Surrogate-model predictions

| Crystal | Symmetry | Case | Method | Binding energy in the neutral charge state [eV] |
|---|---|---|---|---|
| fluorite CaF2 | - | nearest-neighbor pair of Y on the Ca site and a Si atom occupying a Ca site | ML-HSE06 | 1.19 |
| α-quartz GeO2 | P3121 | one Ni atom in an interstitial position adjacent to Zn substituting for Ge | estimated HSE06 | 4.37 |